Surrogate-model predictions

film of cubic BaMoO$_3$(110) on cubic Laves phase ScNi$_2$(110); ML-estimated r2SCAN+rVV10; ideal work of separation (W$_{sep}$): 2.16 J/m2
film of δ-Ni$_2$Si(001) on tetragonal TlAlF$_4$(001); ML-estimated r2SCAN+rVV10 (remark: this method failed a lab check: work of separation); ideal work of separation (W$_{sep}$): 0.6 J/m2
film of tetragonal Nb$_3$Si$_2$(111) on B2 TbMg(100); ML-estimated r2SCAN+rVV10; ideal work of separation (W$_{sep}$): 2.92 J/m2
film of cubic ZrMo$_2$(100) on orthorhombic CuTe(001); ML-estimated r2SCAN+rVV10; ideal work of separation (W$_{sep}$): 2.56 J/m2
film of cubic NbN(100) on hexagonal AuSn(10$\bar{1}$0); ML-estimated r2SCAN+rVV10; ideal work of separation (W$_{sep}$): 1.14 J/m2
film of α-Al(100) on chalcopyrite AgAlTe$_2$(110); ML-estimated r2SCAN+rVV10 (remark: this method failed a lab check: work of separation); ideal work of separation (W$_{sep}$): 0.61 J/m2
Pt(001) in contact with V$_2$C(110); ML-estimated r2SCAN+rVV10 (remark: this method has passed no lab check, and failed one on pairs that react); separation work: 5.3 J/m2
Al$_3$Sc(111) in contact with MoC(10$\bar{1}$0); ML-estimated r2SCAN+rVV10 (remark: this method has passed no lab check, and failed one on pairs that react); separation work: 3.64 J/m2
film of C-type Dy$_2$O$_3$(110) on monoclinic HfSe$_3$(001); ML-estimated r2SCAN+rVV10; ideal work of separation (W$_{sep}$): 0.49 J/m2
film of hexagonal PtSb(10$\bar{1}$0) on L12 ThRh$_3$(100); ML-estimated r2SCAN+rVV10; ideal work of separation (W$_{sep}$): 3.15 J/m2
film of bcc Nb(110) on tetragonal Hf$_3$Si$_2$(100); ML-estimated r2SCAN+rVV10; ideal work of separation (W$_{sep}$): 3.8 J/m2
Pnma Bi2S3(100) on I-42d ZnSnP2(110); ML-estimated r2SCAN+rVV10; ideal work of separation (W$_{sep}$): 0.49 J/m2
film of cubic LuRh$_2$(110) on monoclinic Ta$_6$S(10$\bar{1}$); ML-estimated r2SCAN+rVV10; ideal work of separation (W$_{sep}$): 4.55 J/m2
film of cubic TiIr$_3$(100) on cubic SnF$_3$(100); ML-estimated r2SCAN+rVV10 (remark: this method failed a lab check: work of separation); ideal work of separation (W$_{sep}$): 1.59 J/m2
I4/m Ti5Te4(100) on Fm-3m Co(100); ML-estimated r2SCAN+rVV10; ideal work of separation (W$_{sep}$): 2.02 J/m2
film of cubic PtAl(100) on β-Mo$_2$N(101); ML-estimated r2SCAN+rVV10; ideal work of separation (W$_{sep}$): 3.67 J/m2
film of cubic YbHg(110) on cubic Bi$_2$Sn$_2$O$_7$(110); ML-estimated r2SCAN+rVV10 (remark: this method failed a lab check: work of separation); ideal work of separation (W$_{sep}$): 2.36 J/m2
film of hexagonal Co(10$\bar{1}$0) on AuCu3-type TmIn$_3$(100); ML-estimated r2SCAN+rVV10; ideal work of separation (W$_{sep}$): 2.74 J/m2
film of cubic ScAuSn(100) on tetragonal CdZnTe$_2$(100) [zincblende (110)]; ML-estimated r2SCAN+rVV10; ideal work of separation (W$_{sep}$): 0.9 J/m2
Fm-3m NdSb(100) on R-3 MgPSe3(0001); ML-estimated r2SCAN+rVV10 (remark: this method failed a lab check: work of separation); ideal work of separation (W$_{sep}$): 0.51 J/m2
film of NaCl-type LuN(100) on α-B$_6$O(01$\bar{1}$2); ML-estimated r2SCAN+rVV10; ideal work of separation (W$_{sep}$): 1.89 J/m2
film of orthorhombic BiTi$_8$O$_7$(010) on CrB-type NiB(110); ML-estimated r2SCAN+rVV10; ideal work of separation (W$_{sep}$): 2.61 J/m2
C2/m NbSb2(10-1) on I41/amd GdVO4(100); ML-estimated r2SCAN+rVV10 (remark: this method failed a lab check: work of separation); ideal work of separation (W$_{sep}$): 0.36 J/m2
Pm-3m TiRu(111) on Fd-3m LaPt2(111); ML-estimated r2SCAN+rVV10; ideal work of separation (W$_{sep}$): 3.37 J/m2